Machine-learning estimates for real and hypothetical materials:

[ML-r²SCAN] La2(CN2)S2 (space group #12): mean electron effective mass = 1.25 electron masses
[ML-r2SCAN+rVV10, quasi-harmonic to first order] Hf2BeSiTe (space group P3m1): mean linear thermal expansion at 300 K by r2SCAN = 8.1 10⁻⁶/K
[ML-r²SCAN] Nd2ScInO6 (space group #157), neutral In-site vacancy, μ_In at the In-rich limit: formation energy = 7.90 eV
[ML-r²SCAN] Zn2TiSb2 (space group #65): estimated band gap = 0.00 eV